tetragonal AlGaBaTe4 [P4/nbm, #125], F_Te center, defect formation energy minimized over growth conditions | ML-r2SCAN+rVV10 with HSE06 band edges (remark: further charges may be stable) | charge-state +1 formation energy (E_F at the VB maximum): 0.67 eV